Machine-learning estimates, not calculations

1. 4H-SiC, nearest-neighbour configuration of the Al-on-Si substitution and substitutional Ba on the C site: ML-predicted HSE06 stabilization energy of the pair in Al_Si(-1) + Ba_C(+2) → Al_Si–Ba_C(+1) 1.54 eV
2. cubic diamond (C), chromium atom at an interstitial site beside a Cl_i interstitial: estimated HSE06 binding energy for all-neutral constituents 3.04 eV
3. monoclinic HfO2, Be on Hf's site next to a vacancy of O: ML-predicted HSE06 binding energy (attraction positive) for Be_Hf(-2) + v_O(+2) → Be_Hf–v_O(0) 2.28 eV
4. MgO (Fm-3m), 1NN complex of Hf occupying one Mg site with the Zr-on-Mg substitution: ML-predicted HSE06 binding energy, neutral complex from neutral partners 0.82 eV
5. anatase TiO2, one Mg atom in place of a host Ti atom next to Zn occupying one Ti site: ML-estimated HSE06 binding energy in the neutral charge state 0.82 eV
6. diamond cubic Si (Fd-3m), complex of a platinum atom occupying a silicon site and a copper interstitial: ML-estimated HSE06 binding energy with pair and constituents neutral 1.04 eV
7. wurtzite AlN, Nb_Al-Ni_i pair: ML-HSE06 pair binding energy for a Fermi level at the valence band's top -1.96 eV
8. cubic GaAs, N on As's site next to Y on Ga's site: ML-HSE06 pair binding energy for a Fermi level at the conduction band's bottom 0.69 eV
9. rutile SnO2, nearest-neighbor pair of antimony replacing a tin atom and arsenic in place of one oxygen atom: surrogate HSE06 pair binding energy (As_O(+5) + Sb_Sn(+1) → As_O–Sb_Sn(+6)) -1.36 eV
10. m-ZrO2, substitutional F on the O sublattice next to P on the Zr site: ML-estimated HSE06 binding energy (positive if they attract) (F_O(+1) + P_Zr(+1) → F_O–P_Zr(+2)) 0.26 eV
11. wurtzite ZnO, Mg on Zn's site next to N on O's site: estimated HSE06 complex binding energy with E_F at mid-gap 0.01 eV
12. zinc-blende GaP, nearest-neighbor pair of the P vacancy and Br substituting for P: ML-predicted HSE06 energy lowering upon pairing, Br_P(+1) + v_P(-1) → Br_P–v_P(0) 1.26 eV